MnF<sub>2</sub>(100) [P4<sub>2</sub>/mnm] covered by GaPO<sub>4</sub>(0001) [P3<sub>1</sub>21] | ML-r2SCAN+rVV10 (remark: this method failed a lab check) | interface separation energy 1.09 J m-2
Hf<sub>3</sub>TaTe<sub>8</sub> (Fm-3m, no. 225) | ML-r2SCAN | estimated energy band gap 0.00 eV
Al<sub>0.0625</sub>Ga<sub>0.9375</sub>Sb/InAs<sub>0.4375</sub>P<sub>0.5625</sub> interface, pseudomorphic on In<sub>0.5</sub>Al<sub>0.5</sub>As(001) | ML-HSE06+SOC (remark: this method failed a lab check) | valence-band edge of Al<sub>0.0625</sub>Ga<sub>0.9375</sub>Sb above that of InAs<sub>0.4375</sub>P<sub>0.5625</sub> 0.98 eV
amorphous Zr62Co20Y18 | ML-r2SCAN (remark: a learned potential made the glass) | mass per unit volume 6.36 g/cc
CoNi<sub>9</sub>Pt<sub>2</sub> (P4/mmm, no. 123) | ML-r2SCAN | unscreened plasma frequency 5.86 eV
CaSnO<sub>3</sub>/PbHf<sub>0.5</sub>Ge<sub>0.5</sub>O<sub>3</sub> interface, pseudomorphic on KTa<sub>0.75</sub>Nb<sub>0.25</sub>O<sub>3</sub>(001) | an ML model of a dielectric-dependent hybrid+SOC (remark: this method failed a lab check) | valence-band edge of CaSnO<sub>3</sub> above that of PbHf<sub>0.5</sub>Ge<sub>0.5</sub>O<sub>3</sub> -1.51 eV
Y<sub>3</sub>CoO<sub>5</sub>(OH)<sub>3</sub> (P-1, no. 2) | ML-HSE06 | estimated energy band gap 3.42 eV
InP/AlAs0.3125P0.5625Sb0.125 on Zn0.875Cd0.125Se(001) | ML-HSE06+SOC (remark: this method failed a lab check) | valence-band edge of InP above that of AlAs<sub>0.3125</sub>P<sub>0.5625</sub>Sb<sub>0.125</sub> 0.08 eV
PdAu7 (Fm-3m), (211) surface | ML-r2SCAN | E<sub>surf</sub> 1.15 J m-2
Ti<sub>3</sub>Mo<sub>13</sub>PdSe<sub>6</sub> (R-3, no. 148) | ML-r2SCAN+rVV10, from the Fermi surface | average plasma frequency 2.24 eV
largely disordered Zr<sub>3</sub>Al/a-Al<sub>2</sub>O<sub>3</sub> interface, interfacial oxygen 2 nm⁻² | ML-r2SCAN (remark: a learned potential made the glass; this method failed a lab check) | EWF 3.62 eV
Sr2CuGeSi2 (Pmm2) | ML-r2SCAN+rVV10 | G 48.9 GPa
CaF<sub>2</sub>(110) [Fm-3m] covered by InOF(100) [Fddd] | ML-r2SCAN+rVV10 (remark: this method failed a lab check) | interface separation energy 0.99 J m-2
GdZnGe (P6<sub>3</sub>/mmc, no. 194) | ML-r2SCAN | estimated energy band gap 0.00 eV
In3HfS2 (Cmme), neutral S vacancy, S-rich | ML-r2SCAN | E<sub>f</sub> 3.15 eV
NaSrHfSbO<sub>6</sub> (F-43m, no. 216) | ML-r2SCAN | m<sub>h</sub> 2.07 mₑ
CaMg2 on CdSe(10-10) | ML-r2SCAN | interfacial energy σ -2.13 J m-2
Pnma CoB(001) on P2/c MgWO4(110) | ML-r2SCAN+rVV10 (remark: this method failed a lab check) | interface separation energy 1.23 J m-2
a-Ge<sub>38</sub>S<sub>42</sub>Se<sub>20</sub> | an ML model of a learned potential | density (d) 3.38 g/cc
CaCuP (P63/mmc), O on P's site | ML-r2SCAN with HSE06 band edges (remark: further charges may be stable) | trap level E<sub>t</sub> − E<sub>v</sub> (+/0) 0.10 eV
SrCa<sub>3</sub>TaAlO<sub>10</sub> (C2/c, no. 15) | ML-PBE0 | ε<sub>∞</sub> 3.33
amorphous 79SiO<sub>2</sub>–10MgO–11TiO<sub>2</sub> (mol%) | an ML model of a learned potential | density (d) 2.30 g/cc
Sc<sub>4</sub>Sn<sub>3</sub> (I-43d, no. 220) | ML-r2SCAN | E<sub>form</sub> -0.73 eV per atom
AuSn<sub>4</sub>(010) [Ccce] covered by PtSe<sub>2</sub>(0001) [P-3m1] | ML-r2SCAN+rVV10 (remark: this method failed a lab check) | interface separation energy 0.50 J m-2
amorphous Zr41Si29La17Nb13 oxide | ML-r2SCAN with HSE06's shift (remark: a learned potential made the glass; this method failed a lab check) | estimated optical band gap E<sub>g</sub> from the Tauc plot 4.77 eV
CaFeAgSO<sub>6</sub> (P6<sub>3</sub>/mmc, no. 194) | ML-r2SCAN | mean κ<sub>lat</sub> at 300 K with no phonon–isotope scattering (r2SCAN phonon BTE) 2.33 W/m·K
NiSi<sub>2</sub>O<sub>6</sub> (Pnnm, no. 58), for T = 300 K | ML-r2SCAN+U | isotopically pure κ<sub>ph</sub> 36 W/m·K
Li<sub>3</sub>V(CuO<sub>4</sub>)<sub>2</sub> (C2/m, no. 12) | ML-r2SCAN+U | compression modulus 83 GPa
FeGe2 (Cmcm), (010) surface | ML-r2SCAN | electron work function 4.66 eV
Sc<sub>6</sub>Ge<sub>2</sub>Bi<sub>3</sub>Te<sub>3</sub>As<sub>2</sub> (P-3m1, no. 164) | ML-r2SCAN+rVV10 | E<sub>form</sub> -1.01 eV per atom
InAlTeO6 (P312), (0001) surface, from the bulk band edges | ML-r2SCAN | ionization potential (IP) 7.56 eV
a-Ge<sub>13</sub>Te<sub>87</sub> | ML-HSE06 (remark: a learned potential made the glass) | estimated electronic band gap ignoring tail states 1.19 eV